{"compound": "Ba8Na2Ta3Os3O24", "space_group": "No. 1", "method": "ML-r2SCAN", "bulk modulus K [GPa]": 114}
{"compound": "PtIn31Te16Se32", "space_group": "Pbcm", "system": "temperature: 300", "method": "ML-r2SCAN+rVV10", "κL (avg., isotopically pure, 300 K, r2SCAN-BTE) [W m⁻¹ K⁻¹]": 0.87}
{"compound": "ordered Cu3Ta0.2Nb0.8S4", "space_group": "No. 81", "system": "W substitutional on Nb (W_{Nb})", "method": "an ML model of the study of a defect (r2SCAN, against HSE06's band edges, with one trapped carrier's self-interaction removed)", "remark": "further charges may be stable", "formation energy of the defect with the Fermi level at mid-gap, under growth conditions that favour it [eV]": 0.39}
{"compound": "VBi15Pd4", "space_group": "No. 123", "system": "(001) facet", "method": "ML-RPBE", "RPBE adsorption energy of S [eV]": 0.08}
{"compound": "Ba2NaSb3Ir2O15", "space_group": "P21/c", "system": "Ir and Ba on each other's sites, charge: 0", "method": "ML-r2SCAN+U", "energy cost of swapping two nearby atoms [eV]": 4.98}
{"compound": "1L BiOCl supported on In(101)", "method": "ML-r2SCAN+rVV10 with HSE06 band edges", "remark": "this method failed a lab check", "n-type barrier height [eV]": -0.31}
{"compound": "glassy Zr0.47Te0.24La0.23Sr0.06O1.82", "method": "ML-r2SCAN+rVV10", "remark": "a learned potential made the glass", "E_form [eV per atom]": -3.02}
{"compound": "Y3TaO7", "space_group": "No. 2", "method": "ML-HSE06", "electronic contribution to the dielectric constant": 4.00}
{"compound": "Ti-doped Ru at 400 K", "method": "ML-r2SCAN", "grain-boundary segregation free energy ΔG_seg [eV]": -0.28}
{"compound": "CsNbTeO6", "space_group": "No. 149", "method": "ML-r2SCAN", "hole effective mass mp* [mₑ]": 4.8}
{"compound": "BVO2(SeO3)2", "space_group": "P21/c", "system": "O vacancy", "method": "ML-DD-RSH-CAM", "remark": "further charges may be stable", "donor level (1+/0) above Ev [eV]": 3.27}
{"compound": "Mg2FeAsO6", "space_group": "No. 146", "system": "absolute temperature 300 K", "method": "ML-r2SCAN+U", "kL (no isotope scattering) [W m⁻¹ K⁻¹]": 12.1}
{"compound": "Ag11CoTl4S16", "space_group": "No. 115", "method": "ML-r2SCAN+rVV10, from the Fermi surface", "direction-averaged plasma frequency [eV]": 2.06}
{"compound": "CdO", "space_group": "No. 186", "system": "Cd diffusing interstitially, ion charge: 2, path: the easiest", "method": "ML-r2SCAN on a learned potential's paths", "activation energy for migration [eV]": 0.23}
{"compound": "MnFe6Ga", "space_group": "No. 187", "method": "ML-r2SCAN", "room-temperature resistivity [μΩ·cm]": 38.5}
{"compound": "Na3Dy4BiCu24O32", "space_group": "Cmmm", "system": "neutral O vacancy, O-rich", "method": "ML-r2SCAN", "formation energy [eV]": 2.09}